Rough figures, taken from calculations and perturbed at random.

The approximate PBE0 data give the trap level E_t − E_v (0/2-) for a La_Hf-H_i pair in polar orthorhombic HfO2 (Pca2_1) as 4.35 eV.
For a system consisting of a Sc_Hf-Si_Hf pair in monoclinic HfO2 (remark: the host may rearrange around Sc_Hf–Si_Hf(+1)), the approximate PBE0 trap level E_t − E_v (+/0) is about 0.85 eV.
Result for an Al_Sn-Al_Sn pair in tetragonal rutile SnO2, approximate r2SCAN level, trap level E_t − E_v (0/-): about 0.04 eV.
Method: approximate r2SCAN; property: trap level E_t − E_v (-/2-); structure: a B_C-Be_C pair in C (Fd-3m); value: 3.1 eV.
The approximate PBE0 value of the trap level E_t − E_v (-/3-) for La on Zr's site next to Mg on Hf's site in HfZrO4 (Pc, an ordered alloy) (remark: the host may rearrange around La_Zr–Mg_Hf(-1)) is 1.77 eV.
Within the approximate r2SCAN approximation, the trap level E_t − E_v (2+/0) for an Al_Mg-H_i pair in rock-salt MgO takes the value about 3.63 eV.
Turning to an As_Ga-Cu_Ga pair in zinc-blende GaAs (F-43m) (remark: at or just beyond a band edge in HSE06), the approximate r2SCAN trap level E_t − E_v (-/2-) amounts to 1.08 eV.
The approximate HSE06 value of the trap level E_t − E_v (3+/+) for Cl on O's site next to Sr on Zr's site in monoclinic ZrO2 (P21/c) (remark: Cl_O–Sr_Zr(+1) has rearranged away from the named sites; the host may rearrange around Cl_O–Sr_Zr(+1)) is about 1.10 eV.
Next is an In_Sn-Zn_Sn pair in rutile SnO2 (remark: the host may rearrange around In_Sn–Zn_Sn(-1)), where approximate r2SCAN puts the trap level E_t − E_v (-/2-) at about 0.45 eV.
For the trap level E_t − E_v (+/0) of Mg on Hf's site next to Y on Hf's site in monoclinic HfO2 (P21/c) (remark: the host may rearrange around Mg_Hf–Y_Hf(+1)), approximate PBE0 yields about 1.5 eV.
With approximate PBE0, the trap level E_t − E_v (4+/3+) for a N_O-N_O pair in zircon-type ZrSiO4 (remark: N_O–N_O(+4) may not be converged; the host may rearrange around N_O–N_O(+3); the host may rearrange around N_O–N_O(+4)) is about 1.1 eV.
